Estimates for ideal, clean interfaces

formula  functional  remark  result
Cu3Al(021) [Pmmn]/Cu6Sn5(110) [C2/c] interface  ML-estimated r2SCAN+rVV10  -  work of separation (WoS) 2.5 J m-2
Rh2P(100) [Fm-3m]/Cu3VSe4(100) [P-43m] interface  ML-estimated r2SCAN+rVV10  this method failed a lab check: work of separation  work of separation (WoS) 2.1 J m-2
interface between Ce(111) and CaCO3(10−14)  ML-estimated r2SCAN+rVV10  this method failed a lab check: a work of adhesion's change between two substrates  interfacial cleavage energy 0.9 J m-2
Cmcm AgCuS(110) on Pnnm FeP2(101)  ML-estimated r2SCAN+rVV10  -  work of separation (WoS) 1.3 J m-2
ZrO2(100) [Pca21]/Cd2GeAs4(001) [Pnma] interface  ML-estimated r2SCAN+rVV10  -  work of separation (WoS) 0.6 J m-2
FeRh(100) [Pm-3m]/RuAs2(101) [Pnnm] interface  ML-estimated r2SCAN+rVV10  this method failed a lab check: work of separation  work of separation (WoS) 3.3 J m-2
ZrTe(10-11) [P-6m2]/GeAsSe(001) [Pnna] interface  ML-estimated r2SCAN+rVV10  this method failed a lab check: work of separation  work of separation (WoS) 1.4 J m-2
Ir(110) [Fm-3m]/CuBr(100) [F-43m] interface  ML-estimated r2SCAN+rVV10  this method failed a lab check: work of separation  work of separation (WoS) 1.9 J m-2
V2GaC(0001) [P63/mmc]/Na(110) [Im-3m] interface  ML-estimated r2SCAN+rVV10  -  work of separation (WoS) 1.5 J m-2
interface between Fe(110) and Nb-terminated NbB2(0001)  ML-estimated r2SCAN+rVV10  this method has passed no lab check, and failed one on pairs that react  interfacial cleavage energy 5.2 J m-2
interface between TiAl(101) and KMgF3(110)  ML-estimated r2SCAN+rVV10  this method failed a lab check: a work of adhesion's change between two substrates  interfacial cleavage energy 0.7 J m-2
Ni3P(101) [I-4]/YTaO4(010) [P2/c] interface  ML-estimated r2SCAN+rVV10  this method failed a lab check: work of separation  work of separation (WoS) 0.9 J m-2
GaN(110) [F-43m]/AuI(001) [P42/ncm] interface  ML-estimated r2SCAN+rVV10  -  work of separation (WoS) 0.3 J m-2
HoMg(110) [Pm-3m]/WSi2(001) [I4/mmm] interface  ML-estimated r2SCAN+rVV10  -  work of separation (WoS) 3.4 J m-2
R-3m RbHoSe2(10-11) on Pna21 MgSiN2(100)  ML-estimated r2SCAN+rVV10  -  work of separation (WoS) 0.7 J m-2
Mo2GaC(0001) [P63/mmc]/SrAg5(0001) [P6/mmm] interface  ML-estimated r2SCAN+rVV10  -  work of separation (WoS) 2.9 J m-2
Hf(0001) [P63/mmc]/CoAl(110) [Pm-3m] interface  ML-estimated r2SCAN+rVV10  -  work of separation (WoS) 4.4 J m-2
Na(110) on B-ended AlB2(0001) (aluminium diboride structure)  ML-estimated r2SCAN+rVV10  this method has passed no lab check, and failed one on pairs that react  interfacial cleavage energy 2 J m-2
AuZn(100) [Pm-3m]/Ac2O3(01-11) [P-3m1] interface  ML-estimated r2SCAN+rVV10  this method failed a lab check: work of separation  work of separation (WoS) 1.2 J m-2
Fd-3m ZrMo2(111) on P4/mmm CoPt(100)  ML-estimated r2SCAN+rVV10  -  work of separation (WoS) 5.1 J m-2
Ag(100) [Fm-3m]/YSe(100) [Fm-3m] interface  ML-estimated r2SCAN+rVV10  -  work of separation (WoS) 1.3 J m-2
Fm-3m K2Te(110) on R-3m Sr2NBr(10-14)  ML-estimated r2SCAN+rVV10  -  work of separation (WoS) 0.4 J m-2
YNi2(110) [Fd-3m]/B(11-20) [R-3m] interface  ML-estimated r2SCAN+rVV10  this method failed a lab check: work of separation  work of separation (WoS) 4.7 J m-2
Ir(110) [Fm-3m]/ScGe2(010) [Cmcm] interface  ML-estimated r2SCAN+rVV10  -  work of separation (WoS) 5.1 J m-2